# Output of a DFT surrogate

ML-DFT (r2SCAN) run on Ru4MnVSi2 (#166) finished: estimated electronic band gap = 0.00 eV
ML-hybrid DFT (HSE06) run on Mg4Si2O7(OH)2·H2O (#44) finished: estimated electronic band gap = 6.15 eV